Provenance: each value below was estimated by a machine-learned model emulating the named method, and none was calculated or measured. Some random noise has been added.

Based on estimated hybrid DFT (HSE06), the binding energy (positive if they attract) (between neutral defects) for a complex of a substitutional P impurity and a Co interstitial defect in α-Ge is estimated at about 0.95 eV.
We consider a pair made of a substitutional gold impurity at the silicon site and a substitutional niobium impurity at the germanium site (AuSi–NbGe) in zinc-blende SiGe (an ordered alloy), for which the estimated hybrid DFT (HSE06) binding energy E_b for neutral defects (energy cost of separating the pair) is 1.6 eV.
The short answer is that the estimated hybrid DFT (HSE06) binding energy (positive if they attract) (between neutral defects) for the complex formed by a substitutional silver impurity and iron at an interstitial site in α-Ge is 1.68 eV.
System: the W_i defect at the interface between NbSi$_{2}$ and SiGe(110) (remark: an idealized interface); functional: estimated DFT (r2SCAN); best-site segregation energy (interface minus semiconductor interior): about -3.5 eV.
For an extra Nb atom between lattice sites at the boundary between Si(111) and a film of Au (fcc) (remark: an idealized interface), the dopant segregation energy (positive if the dopant prefers the semiconductor interior to every interface site) expected from estimated DFT (r2SCAN) is about -1.1 eV.
For the Co(0001)/quartz-structured SiO$_{2}$(0001) boundary decorated with F impurities at 3.2e14 cm⁻² (remark: not checked against measurements), the interfacial work of separation expected from estimated DFT (r2SCAN) is 0.1 J/m2.
[estimated r2SCAN+rVV10] The separation energy per unit area (after relaxation, impurity kept on the side that minimizes the energy) for NiSi$_{2}$(110) covered first with B at 3.7 atoms per nm² and then with Be(0001) (remark: this method has passed no lab check, and failed one on pairs that react) is 2.61 J/m2.
[estimated DFT (r2SCAN)] The dopant segregation energy (positive if the dopant prefers the semiconductor interior to every interface site) for an extra S atom between lattice sites at the interface of Si(001) with an overlayer of Lu$_{0.8}$Ti$_{0.2}$O$_{1.6}$ (remark: an idealized interface; a learned potential made the glass) is -1.3 eV.
Density functional theory with estimated DFT (r2SCAN) puts the segregation energy (minimum dopant energy over interface sites minus its energy within the semiconductor) for H at an interstitial site at the buried interface of La$_{0.6}$Al$_{0.4}$O$_{1.5}$-covered Ge(001) (remark: an idealized interface; a learned potential made the glass) at about -1.7 eV.
Question: For the Nb_i defect placed at the Cr$_{3}$Ge-on-Ge(111) interface (remark: an idealized interface), what is the segregation energy (dopant energy at the best interface site minus that inside the semiconductor) in estimated DFT (r2SCAN)? Answer: about -3.27 eV.
Density functional theory with estimated DFT (r2SCAN) puts the interface segregation energy for substitutional Te at the MnSi (FeSi type)/Ge(001) interface (remark: an idealized interface) at -2.51 eV.
